Estimates for ideal, clean interfaces

[surrogate r2SCAN+rVV10] D022 NbGa3 (001) on a Heusler Co2FeSi (100) substrate: ideal work of separation = 4.4 J/m²
[surrogate r2SCAN+rVV10] tetragonal MnPd (001) on a cubic LaH2 (111) substrate: ideal work of separation = 2.2 J/m²
[surrogate r2SCAN+rVV10] cubic CoSi2 (111) on a CsCl-type PrCd (110) substrate: ideal work of separation = 2.7 J/m²
[surrogate r2SCAN+rVV10] Fm-3m Au(111) on Cmc21 K2S3(100) (remark: this method failed a lab check: work of separation): ideal work of separation = 0.7 J/m²
[surrogate r2SCAN+rVV10] tetragonal TaTe4 (110) on a cubic Ir (110) substrate: ideal work of separation = 2.2 J/m²
[surrogate r2SCAN+rVV10] 1T-PtTe2 (0001) on an orthorhombic Y4C5 (010) substrate: ideal work of separation = 1.6 J/m²
[surrogate r2SCAN+rVV10] tetragonal TiAl3 (112) on an orthorhombic Si2N2O (110) substrate (remark: this method failed a lab check: work of separation): ideal work of separation = 2.2 J/m²
[surrogate r2SCAN+rVV10] cubic ZrN (100) on an α2-Ti3Al (10-10) substrate: ideal work of separation = 2.8 J/m²
[surrogate r2SCAN+rVV10] cubic TiIr3 (100) on an orthorhombic Pd3B (001) substrate: ideal work of separation = 4.2 J/m²
[surrogate r2SCAN+rVV10] Pm-3m VIr3(111) on P6/mmm La10Si8O3(10-10): ideal work of separation = 3.4 J/m²
[surrogate r2SCAN+rVV10] I4/mcm CoSn2(110) on I4/m Nb5Se4(110): ideal work of separation = 1.1 J/m²
[surrogate r2SCAN+rVV10] cubic HoTe (100) on a hexagonal NbN (10-12) substrate: ideal work of separation = 2.7 J/m²
[surrogate r2SCAN+rVV10] P63/mmc AuSn(10-10) on P63/m Nb3Se4(11-20): ideal work of separation = 0.7 J/m²
[surrogate r2SCAN+rVV10] hexagonal Zr (10-10) on a hexagonal FeSn (10-10) substrate: ideal work of separation = 3.2 J/m²
[surrogate r2SCAN+rVV10] half-Heusler LiAlSi (100) on a hexagonal InN (11-20) substrate: ideal work of separation = 2.9 J/m²
[surrogate r2SCAN+rVV10] TiAl-terminated Ti3AlC (111)/Cr (110) interface (remark: this method has passed no lab check, and failed one on pairs that react): ideal work of separation = 4.4 J/m²